Machine-learning estimates, not calculations

{"compound": "TiSe(10-10) (P6₃/mmc) on top of TaRu(110) (P4/mmm)", "method": "estimated r²SCAN+rVV10", "ideal work of separation [J m-2]": 2.58}
{"compound": "Mo₂N(100) (I4₁/amd) on top of ThP(100) (Fm-3m)", "method": "estimated r²SCAN+rVV10", "ideal work of separation [J m-2]": 2.42}
{"compound": "FeRh(110) (Pm-3m) on top of ZnTiO₃(10-14) (R-3)", "method": "estimated r²SCAN+rVV10", "remark": "this method failed a lab check: work of separation", "ideal work of separation [J m-2]": 2}
{"compound": "Hf(0001) (P6₃/mmc) on top of TaAs₂(20-1) (C2/m)", "method": "estimated r²SCAN+rVV10", "ideal work of separation [J m-2]": 4.04}
{"compound": "Ni₂Si(001) (Pnma) on top of BaAg₂(112) (Imma)", "method": "estimated r²SCAN+rVV10", "ideal work of separation [J m-2]": 2.24}
{"compound": "PtTe(0001) (R-3m) on top of InS(101) (Pnnm)", "method": "estimated r²SCAN+rVV10", "remark": "this method failed a lab check: work of separation", "ideal work of separation [J m-2]": 0.44}
{"compound": "La(111) (Fm-3m) on top of Nb₂B₃(111) (Cmcm)", "method": "estimated r²SCAN+rVV10", "ideal work of separation [J m-2]": 3.07}
{"compound": "Ni(111) on top of SiO₂(111) (α-cristobalite type)", "method": "estimated r²SCAN+rVV10", "remark": "this method failed a lab check: a work of adhesion's change between two substrates", "ideal work of separation [J m-2]": 0.97}